Learned estimates of DFT results for real and hypothetical materials:

Crystal, Method, Remark, Young's modulus E [GPa]
Hf0.86Al0.08Zr0.06O1.96 glass, ML-r²SCAN+rVV10, a learned potential made the glass, 152